formula & symmetry & system & theory & result \\
\hline
BiAg$_{2}$Na$_{4}$P & #38 & - & ML-r²SCAN+rVV10 & mean κ$_{lat}$ at 300 K with no phonon–isotope scattering (r2SCAN phonon BTE) 1.04 W/(m K) \\
InReN2 & I-42d & neutral N vacancy, N-rich & ML-DFT (r2SCAN) & E$_{form}$ 0.79 eV \\
GaCdCuS$_{3}$ & #8 & (010)-oriented surface & ML-DFT (r2SCAN) & ionisation energy 5.31 eV \\
CaLa2Au2 & P4/mbm & (100) surface & ML-RPBE & energy of adsorption of OH (GGA-RPBE) -2.20 eV \\